Surrogate-model predictions

{"compound": "4H-SiC", "system": "Mg on Si's site next to interstitial N", "method": "ML-HSE06", "fixed-charge binding energy (q = 0) [eV]": 2.12}
{"compound": "cubic diamond (C)", "system": "complex of interstitial Fe and interstitial vanadium", "method": "ML-predicted HSE06", "binding energy (energy released on pairing) for (Fe_i–vanadium_i)^{+2} formed from Fe_i^{+1} + vanadium_i^{+1} [eV]": 0.51}
{"compound": "β-Si3N4", "system": "O-on-N substitution in the first coordination shell of Y at a site normally held by Si", "method": "ML-HSE06", "binding energy of the complex formed via O_N(-3) + Y_Si(-1) → O_N–Y_Si(-4) [eV]": -0.59}
{"compound": "zinc-blende GaSb", "system": "O on Sb's site next to Se on Sb's site", "method": "ML-estimated HSE06", "fixed-charge binding energy for O_Sb(+1) + Se_Sb(+1) → O_Sb–Se_Sb(+2) [eV]": 0.03}
{"compound": "wurtzite GaN", "system": "extra O atom between lattice sites as a nearest neighbour of interstitial Fe", "method": "ML-HSE06", "charge-neutral pair binding energy [eV]": 1.34}
{"compound": "bixbyite In2O3", "space_group": "Ia-3", "system": "B substituting for In paired with Be at a site normally held by In at nearest-neighbour distance", "method": "ML-HSE06", "charge-conserving binding energy for B_In(0) + Be_In(0) → B_In–Be_In(0) [eV]": 0.43}
{"compound": "zinc-blende InP", "system": "beryllium on the indium site paired with oxygen replacing a phosphorus atom", "method": "ML-estimated HSE06", "complex binding energy with E_F at mid-gap [eV]": 0.7}
{"compound": "wurtzite AlN", "system": "V_Al defect adjacent to a single As atom replacing N", "method": "ML-HSE06", "reaction energy gain for As_N(0) + v_Al(0) → As_N–v_Al(0) [eV]": 4.35}
{"compound": "α-Al2O3", "system": "Y occupying one Al site and an extra Fe atom between lattice sites side by side", "method": "ML-predicted HSE06", "energy released by the reaction Y_Al(0) + Fe_i(0) + e⁻ → Y_Al–Fe_i(-1) [eV]": 0.53}
{"compound": "rhombohedral LaAlO3", "space_group": "R-3c", "system": "Ba_La substitutional defect in the first coordination shell of the Sc-on-Al substitution", "method": "ML-estimated HSE06", "energy gain upon Ba_La(+1) + Sc_Al(+1) → Ba_La–Sc_Al(+2) [eV]": 0.1}
{"compound": "HfZrO4", "space_group": "Pc", "system": "Cr_i-Cu_i pair, an ordered alloy", "method": "ML-estimated HSE06", "binding energy (positive if they attract) (Cr_i(+3) + Cu_i(+2) → Cr_i–Cu_i(+5)) [eV]": -0.7}
{"compound": "rutile SnO2", "system": "complex of C on the O sublattice and an extra Be atom between lattice sites at nearest-neighbour separation", "method": "estimated HSE06", "association energy for C_O(-1) + Be_i(+2) → C_O–Be_i(+1) [eV]": 1.45}
{"compound": "silicon", "system": "substitutional C on the Si site adjacent to interstitial Si", "method": "ML-predicted HSE06", "binding energy (positive if they attract) (C_Si(0) + Si_i(0) → C_Si–Si_i(0)) [eV]": 1.39}
{"compound": "m-HfO2", "system": "Si on Hf's site next to interstitial K", "method": "ML-predicted HSE06", "charge-conserving binding energy for Si_Hf(0) + K_i(+1) → Si_Hf–K_i(+1) [eV]": 0.9}
{"compound": "zinc-blende ZnSe", "system": "single Si atom replacing Zn as a nearest neighbour of a vacant Zn site", "method": "ML-estimated HSE06", "binding energy of the 0 complex [eV]": 1.62}
{"compound": "zinc-blende ZnS", "system": "Fe on Zn's site next to Mg on Zn's site", "method": "ML-estimated HSE06", "equilibrium binding energy at mid-gap [eV]": 0.1}
{"compound": "wurtzite BeO", "space_group": "P63mc", "system": "Se_O-V_Be complex", "method": "ML-estimated HSE06", "pair binding energy for a Fermi level at mid-gap [eV]": 1.31}
{"compound": "zinc-blende GaAs", "system": "Si at an As site paired with W at a Ga site", "method": "ML-predicted HSE06", "energy released by the reaction Si_As(-1) + W_Ga(+1) → Si_As–W_Ga(0) [eV]": 0.59}
{"compound": "cubic GaP", "system": "Te substituting for P beside Al replacing a Ga atom", "method": "ML-HSE06", "binding energy in the neutral charge state [eV]": 0.01}
{"compound": "crystalline InGaZnO4, with Ga and Zn ordered in rows", "system": "Al on Ga's site next to Ge on In's site", "method": "estimated HSE06", "binding energy (positive if they attract) (Fermi level at the conduction band's bottom) [eV]": -0.02}
{"compound": "germanium", "system": "N on Ge's site next to Zn on Ge's site", "method": "surrogate HSE06", "defect-pair binding energy for N_Ge(+1) + Zn_Ge(-2) → N_Ge–Zn_Ge(-1) [eV]": 1.41}
{"compound": "monoclinic ZrO2", "system": "nearest-neighbour configuration of the Cu_i defect and Mn at an interstitial site", "method": "estimated HSE06", "binding energy (positive if they attract) (Cu_i(+1) + Mn_i(+1) → Cu_i–Mn_i(+2)) [eV]": 0.31}
{"compound": "β-Ga2O3", "system": "P substituting for Ga paired with an interstitial Na atom at nearest-neighbour distance", "method": "ML-HSE06", "binding energy with pair and constituents neutral [eV]": 0.38}
{"compound": "zinc-blende SiGe", "system": "boron in place of one germanium atom next to indium replacing a germanium atom, an ordered alloy", "method": "ML-estimated HSE06", "binding energy (Fermi level at mid-gap) [eV]": -0.17}